Machine-learning estimates, not calculations

[ML-estimated r2SCAN+rVV10] Er(10-11) on top of Nb4N5(100): interface separation energy = 3.81 J/m2
[ML-estimated r2SCAN+rVV10] Nb2O5(111)–Tl(0001) interface (remark: this method failed a lab check: a work of adhesion's change between two substrates): work of interfacial separation per unit area = 0.51 J/m2